Surrogate-model predictions

Compound & Symmetry & Case & Functional & Migration barrier [eV] \\
\hline
AsB & F-43m & V$_{\mathrm{B}}$-mediated Hf$_{\mathrm{B}}$ diffusion, zinc-blende, doubly negative & surrogate r²SCAN & 3.69 \\
SiO2 & P3221 & C migration by the interstitial mechanism, α-quartz, charge -2 & surrogate r²SCAN & 2.06 \\